Wherever a method is named below, the value is a machine-learned estimate of what it would give, not a calculation or measurement. Some random noise has been added.

In the ML-estimated r²SCAN description of the a-HfO2/Si (100) heterointerface hosting antimony on a host lattice site (remark: an idealized interface; a learned potential made the glass), the minimum segregation energy (interface minus semiconductor interior, at the most favourable site) is -0.6 eV.
Going by ML-estimated r²SCAN, the solute segregation energy (energy with the dopant at its preferred interface site less that with it in the semiconductor) for tin substituting for Si at the interface of YSb (rock salt) on SiGe (110) (remark: an idealized interface) should be -0.9 eV.
With ML-estimated r²SCAN, the segregation energy (energy change on moving the dopant from inside the semiconductor to its most stable interface site) for the As_Si substitutional defect where Pt3Si meets SiGe (100) (remark: an idealized interface) is about -1.1 eV.
Method: ML-estimated r²SCAN; property: segregation energy (minimum dopant energy over interface sites minus its energy within the semiconductor); structure: bismuth at a site normally held by Si placed at the Gd3Si5-on-SiGe (110) interface (remark: an idealized interface); value: about -2.20 eV.
ML-estimated r²SCAN | one vanadium atom in an interstitial position where V3Si meets Si (110) (remark: an idealized interface) | interfacial dopant segregation energy | -2.2 eV
Going by ML-estimated r²SCAN, the interfacial dopant segregation energy for the Au_i defect at the buried interface of V3Pd-covered Si (111) (remark: an idealized interface) should be -3.0 eV.
Density functional theory with ML-estimated r²SCAN puts the dopant segregation energy for ErS on SiGe (110) with antimony substituting for Si at the interface (remark: an idealized interface) at about -1.77 eV.
According to ML-estimated r²SCAN, the segregation energy (energy change on moving the dopant from inside the semiconductor to its most stable interface site) for the bismuth-on-Si substitution at the boundary between SiGe (100) and a film of a-Dy2O3 (remark: an idealized interface; a learned potential made the glass) equals -0.2 eV.
ML-estimated r²SCAN | an extra silver atom between lattice sites at the boundary between SiGe (110) and a film of Ca (fcc) (remark: an idealized interface) | interface segregation energy | about -2.38 eV
This section concerns an interstitial nickel atom at the junction of a-Sn0.6Zn0.4O1.6 and Si (100) (remark: an idealized interface; a learned potential made the glass), whose solute segregation energy (energy with the dopant at its preferred interface site less that with it in the semiconductor) in ML-estimated r²SCAN is -0.5 eV.
The ML-estimated r²SCAN prediction for the interface segregation energy (referenced to the dopant inside the semiconductor, negative if the best interface site attracts it) of cobalt at an interstitial site located at the Si (100)/W boundary (remark: an idealized interface) is -2.52 eV.
Here the dopant segregation energy (best interface site relative to the semiconductor interior, negative if the interface is preferred) for phosphorus at a site normally held by Si at the interface between AgZn (relaxed from COD 9008800) and Si (111) (remark: an idealized interface) is given by ML-estimated r²SCAN as about -1.1 eV.
Modelling the ruthenium interstitial at the Ni2Ga3 (relaxed from COD 7221118)/Si (110) interface (remark: an idealized interface) with ML-estimated r²SCAN, one finds that the segregation energy per dopant atom is -2.03 eV.
If ML-estimated r²SCAN is used for an interstitial palladium atom in the interfacial region of Cd/Si (100) (remark: an idealized interface), the resulting segregation energy (negative when the best interface site is more stable than a site inside the semiconductor) is -2.0 eV.
Within the ML-estimated r²SCAN approximation, the segregation energy (best interface site versus semiconductor bulk, negative values favour pile-up) for substitutional gallium where CoSi2 (fluorite type) meets Ge (111) (remark: an idealized interface) takes the value -0.5 eV.
The ML-estimated r²SCAN result for the segregation energy (negative when the best interface site is more stable than a site inside the semiconductor) of the zinc-on-Si substitution at the plane of contact between NiGe (MnP type) and Si (111) (remark: an idealized interface) is -1.3 eV.
